Properties predicted by machine learning (not simulated directly):

Task: estimate the ML-r²SCAN+rVV10 result for amorphous Sn52Sr35Zr13 oxide (remark: a learned potential made the glass).
Answer: Young's modulus 91 GPa

Task: estimate the ML-r²SCAN+rVV10 with HSE06 band edges result for a silver dopant on a tin site in S4 Sn1 Sr1 Zn1 (Fdd2) (at the chemical potential limit most favorable to the defect) (remark: further charges may be stable).
Answer: formation energy with Fermi level in mid gap 1.86 eV

Task: estimate the ML-r²SCAN+rVV10 result for Ba3 Mn1 S5 (I4/mcm).
Answer: hole mass 1.31 m_e

Q: What does ML-r²SCAN+rVV10 give for O1 Se4 Sr5 (I4/mmm) (for T = 300 K)?
A: The isotopically pure lattice thermal conductivity is 4.6 W/(m K).

Task: estimate the ML-HSE06 + SOC result for the Ir/CdS heterojunction, strained to GaAs (110) (remark: this method failed a lab check).
Answer: electron barrier from the first layer into the second -0.46 eV

Q: What does ML-r²SCAN with hybrid band edges give for HfₓSi₁₋ₓO₂ (x = 0.6) on a single-layer WS₂ substrate (remark: a learned potential made the glass; this method failed a lab check)?
A: The electron barrier is 2.03 eV.

Task: estimate the ML-r²SCAN+rVV10 with HSE06 band edges result for the Au(111)–NaCl(110) interface.
Answer: electron barrier 3.57 eV

Task: estimate the ML-HSE06 result for the (011) surface of Ba2YGaO5 (Imma) (from the bulk band edges).
Answer: ionization potential 4.14 eV

Q: What does ML-r2SCAN give for a-Al₂₁Si₅₉P₂₀ (at.%) (remark: a learned potential made the glass)?
A: The formation energy is -0.07 eV/atom.

Task: estimate the ML-r2SCAN result for Ba2CoPN (P21/m).
Answer: mean electron effective mass 1.42 electron masses

Q: What does ML-r²SCAN+rVV10 give for the (10-13) surface of Ba2Th3In3Pb4Se8S4 (P3m1)?
A: The surface energy is 0.59 J/m².

Q: What does ML-HSE06 give for Ag3 K1 O8 Rb2 Sc6 Te4 (C2/c)?
A: The predicted band gap is 1.90 eV.

Q: What does ML-r2SCAN give for In3 Ti3 Y3 Zn2 (P4₃32)?
A: The predicted band gap is 0.00 eV.

Task: estimate the ML-r²SCAN+rVV10 result for Cl3 Re1 (P4₂/n).
Answer: mean electron effective mass 16.3 electron masses

Task: estimate the ML-r²SCAN+U result for VInCo4O8 (Fdd2) (at 300 K).
Answer: isotopically pure lattice thermal conductivity 5.3 W/(m K)

Task: estimate the ML-r²SCAN+rVV10 result for Ta₃Al₂C(100) (P4₁32)/LuNbO₄(010) (C2/c) (remark: this method failed a lab check).
Answer: work of separation 1.70 J/m²

Task: estimate the ML-r2SCAN result for PtSn on top of F-terminated diamond(100).
Answer: interface energy -3.04 J/m²

Task: estimate the ML-r²SCANh result for O6 Ra2 Te1 Zn1 (Fm3̄m).
Answer: static dielectric constant 17.4

Q: What does ML-r²SCAN+rVV10 give for a-HfO₂–Al₂O₃ (98.5 mol% HfO₂, 1.5 mol% Al₂O₃) (remark: a learned potential made the glass)?
A: The Young's modulus is 152 GPa.

Q: What does ML-PBEsol give for the Ag3 Au2 Sn1(0 1 3) surface (Fddd)?
A: The surface energy is 0.87 J/m².

Task: estimate the ML-r²SCAN with HSE06 band edges result for F on O's site in Li3SbO4 (P2/c) (remark: further charges may be stable).
Answer: transition level above valence band (+1/0) 4.09 eV

Task: estimate the ML model of a learned potential result for a-Ga₁₃Ge₆Te₆₃Se₁₈ (at.%).
Answer: density 5.28 g/cm³

Task: estimate the ML-r²SCAN+rVV10 result for the Br6 Cd1 Mg1 Rb2(1 0 0) surface (Fm3̄m).
Answer: surface energy 0.29 J/m²

Task: estimate the ML-HSE06 + SOC result for the InAs₁₋ₓPₓ (x = 0.25)/AlAs₁₋ₓSbₓ (x = 0.75) heterojunction, strained to InAs₀.₇₅P₀.₂₅ (001) (remark: this method failed a lab check).
Answer: electron barrier from the first layer into the second 1.13 eV